Rough figures, taken from calculations and perturbed at random.

The value we adopt for the approximate hybrid DFT (HSE06) association energy (isolated defects minus complex) for neutral pair from neutral constituents of an aluminum-for-magnesium substitution paired with a vacancy on the magnesium sublattice in periclase (MgO) is 5.92 eV.
We consider Zn in place of Ge or Si at the interface of Ge on Si(001) (1.69×10¹⁴ per cm²), for which the approximate hybrid DFT (HSE06) solute segregation energy ΔE_seg referenced to a bulk-like site in Si is -0.95 eV.
With the approximate PBE0 functional, the (0/+) thermodynamic transition level above the valence band edge for a fluorine-for-oxygen substitution paired with a nitrogen-for-oxygen substitution in cubic MgO (Fm-3m, #225) works out to about 2.1 eV.
At the approximate hybrid DFT (HSE06) level, the (-/0) thermodynamic transition level below the conduction band edge for a magnesium-for-gallium substitution paired with a zinc-for-gallium substitution in beta-Ga₂O₃ is 2.7 eV.
Result for In on Cd's site next to interstitial H in zinc-blende CdTe (F-43m), approximate hybrid DFT (HSE06) level, (0/2+) thermodynamic transition level above the valence band edge: 0.59 eV.
For Zn on Si's site next to interstitial F in diamond cubic Si (Fd-3m), the (-/0) thermodynamic transition level below the conduction band edge at the approximate hybrid DFT (HSE06) level of theory is about 0.16 eV.
Q: What is the approximate hybrid DFT (HSE06) association energy (isolated defects minus complex) for neutral pair from neutral constituents for Hf on Al's site next to Si on Al's site in rhombohedral LaAlO3 (R-3c)? A: about -0.66 eV.
With approximate DFT (r2SCAN), the solute segregation energy ΔE_seg referenced to a bulk-like site in Si for interstitial H at the Si₀.₅Ge₀.₅/Si(111) interface (1.95×10¹⁴/cm²) (remark: the alloy is an ordered stand-in) is about 0.04 eV.
The approximate hybrid DFT (HSE06) functional places the association energy (isolated defects minus complex) for P_Si⁺ + V_Si⁴⁻ ⇌ (P_Si-V_Si)³⁻ for a phosphorus-for-silicon substitution paired with a vacancy on the silicon sublattice in 4H-SiC (remark: P_Si–v_Si can rearrange into a lower defect; v_Si(-4) may not be converged; v_Si can rearrange into a lower defect) at about 1.71 eV.
